monoclinic Cu₂Be₁₃Te₁₄ (No. 6) by ML-r2SCAN+rVV10 → vib. free energy (298 K) 0 meV atom⁻¹
orthorhombic ZrAg₁₂Sn₅GeTe₄Se₁₅ (No. 59) by ML-r2SCAN+rVV10 → reflectivity for light of wavelength 633 nm 32.2 %
Fm-3m Ca(111) on Fm-3m TiN(100) by ML-r2SCAN+rVV10 → contact potential difference 0.31 eV
rhombohedral TlNa₂CeBr₆ (No. 146) by ML-r2SCAN+U shifted to the HSE06 gap → reciprocal dispersive power 39.8
orthorhombic manganese silicide (No. 63) by ML-DFT-r2SCAN → second-order elastic constant C33 323 GPa
NaTl3Mo2O8 (P63mc) by ML-DFT-r2SCAN → αe 29.4 Å³ per formula unit
rhombohedral La₆PaO₁₂ (No. 148) by ML-DFT-r2SCAN → cohesive energy 7.00 eV per atom
Er5OsGe3 (P63/mcm) by ML-DFT-r2SCAN → ωp,max 2.92 eV
film of tetragonal zinc germanium phosphide (100) on trigonal lanthanum oxide (0001), lattice match 3 by ML-r2SCAN+rVV10 with HSE06 band edges → conduction-band offset (ZnGeP₂ minus La₂O₃) -1.01 eV
Si3Sn2O10 (Cmm2), (100) surface, from the bulk band edges by ML-DFT-r2SCAN → conduction band minimum below the vacuum level 5.09 eV
rhombohedral SrAgAl (No. 166) by ML-DFT-r2SCAN → interband contribution to ε2 at 3 eV 6.86
monoclinic C₂₀H₂₂CoN₄O₈ (No. 3) by ML-r2SCAN+rVV10 shifted to the HSE06 gap → reciprocal dispersive power 35.4
rhombohedral NaInSe₂ (No. 166) by ML-DFT-r2SCAN → vib. free energy (200 K) -6.8 meV atom⁻¹
orthorhombic Cu₃VSeS₃ (No. 36) by ML-DFT-HSE06 → estimated smallest direct gap 2.17 eV
orthorhombic Cs(NH₃)₂NH₂ (No. 20) by ML-r2SCAN+rVV10 shifted to the HSE06 gap → optical anisotropy Δn in the long-wavelength limit 0.059
tetragonal Y₂Ge₂O₅S₂ (No. 139) by ML-r2SCAN + spin-orbit coupling → valence-band spin splitting 0.00 meV
monoclinic Cl₆CeU₂N₆ (No. 11) by ML-DFT-r2SCAN → mass density 4.78 g cm⁻³
orthorhombic ordered Zr₀.₅Ti₀.₅MnP₂ (No. 31) by ML-DFT-r2SCAN → figure of merit ρ0λ 49.9 ×10⁻¹⁶ Ω m²
tetragonal BaMgAsF (No. 129) by ML-DFT-r2SCAN → vib. free energy (600 K) -153 meV atom⁻¹
tetragonal Ba₃Tm₄Sc₄Sn (No. 131) by ML-DFT-r2SCAN → R at the reflectance dip 44.1 %
tetragonal Mg₂HfPd₃ (No. 123) by ML-DFT-r2SCAN → square root of the mean-square Fermi velocity 6.61 ×10⁵ m/s
trigonal CrIn₂CoSeO₉ (No. 149) by ML-r2SCAN+U → m_pol (holes) 7.8 mₑ
tetragonal CaCu₂Ga₂ (No. 129) by ML-DFT-r2SCAN → energy of the lowest-lying plasmon 12.8 eV
AgLaF4 (I41md) by ML-r2SCAN shifted to the HSE06 gap + spin-orbit coupling → limiting efficiency of a 0.5-micrometre-thick solar cell based on the direct absorption spectrum 0.0 %
Ag3K2ReO6 (C2/m) by ML-DFT-r2SCAN → cohesive energy 4.12 eV per atom
rhombohedral PbZrMoO₆ (No. 160) by ML-DFT-r2SCAN → electron effective mass in the ab plane 2.62 mₑ
rhombohedral ordered K₀.₅Na₀.₅ScS₂ (No. 166), 300 K by ML-r2SCAN+rVV10 → coherence contribution to lattice thermal conductivity in percent 3.9
trigonal BaTiTeO₆ (No. 149) by ML-DFT-r2SCAN → Debye temperature from the mean phonon frequency 709 K
tetragonal PdGaTaO₆ (No. 102) by ML-r2SCAN+U and HSE06 → maximum longitudinal piezoelectric modulus e 0.49 C/m²
cubic Ca₈N₄S (No. 216), 300 K by ML-DFT-r2SCAN → heat-capacity-weighted anharmonic linewidth (% of frequency) 2.82
Cu3Sb2Se2 (I213) by ML-DFT-r2SCAN → average sound velocity 1.64 km/s
cubic Mg₂ScBiSb (No. 225) by ML-r2SCAN+rVV10 → optical dielectric constant (real part, 633 nm) 10.7